ML estimates for real and hypothetical materials

Within ML-r2SCAN meta-GGA, a (010)-oriented Gd3ScTa12O36 surface in Cm is found to have an ionization energy of 6.79 eV. Within ML-r2SCAN meta-GGA, a (101)-oriented cerium sesquioxide surface in Fddd is found to have an ionization energy of 2.29 eV. Within ML-r2SCAN+rVV10, a (010)-oriented K5InSe4 surface in Pmn21 is found to have an ionization energy of 3.45 eV. Within ML-r2SCAN+rVV10, a (001)-oriented palladium sulfite surface in P21/m is found to have an ionization energy of 6.28 eV. The (100) surface of BiRuF7 in C2/m was studied in ML-r2SCAN+rVV10, where its ionization energy equals 7.53 eV. Within ML-r2SCAN+rVV10, a (021)-oriented ordered Cs1.5K0.5TlBr3 surface in C2/m is found to have an ionization energy of 5.49 eV. Within ML-r2SCAN+rVV10, a (011)-oriented thallium(III) arsenate surface in Cmcm is found to have an ionization energy of 8.02 eV. a (001)-oriented yttrium niobate surface in I41/a was studied in ML-r2SCAN meta-GGA, where its ionization energy equals 7.58 eV.